Crystal	Symmetry	Method	Free-carrier plasma frequency [eV]
tetragonal LaMg6Ga9Ag2Au2	P-4m2	ML-r2SCAN meta-GGA	4.86